crystal & space group & method & remark & log moment slope with log volume \\
\hline
ZnNi6Al & P4/mmm & ML-r2SCAN meta-GGA & - & 0.97 \\
NiRhTaO6 & P42nm & ML-r2SCAN+U & - & 0.71 \\
La5Co4 & P-3m1 & ML-r2SCAN meta-GGA & - & 1.28 \\
Cu2Cd(AsO4)2 & P1 & ML-r2SCAN meta-GGA & - & 0.06 \\
Sr2FeSbSe5 & Pnma & ML-r2SCAN+rVV10 & - & 0.12 \\
MoRe2As7 & Cmce & ML-r2SCAN+rVV10 & - & 3.16 \\
TbMnSi & I41/a & ML-r2SCAN meta-GGA & 4f moments left out & 0.67 \\
MnCo2SiC & C2/m & ML-r2SCAN meta-GGA & - & 1.90 \\